These calculated values have been blurred a little, so none is exact

| formula | system | functional | remark | E(1−/2−) - E$_{VBM}$ [eV] |
|---|---|---|---|---|
| alpha-Al$_{2}$O$_{3}$ | zinc–hafnium complex (Zn$_{\mathrm{Al}}$–Hf$_{\mathrm{Al}}$) | approximate HSE | Hf_Al–Zn_Al(-2) is lower with its parts further apart | 7.42 |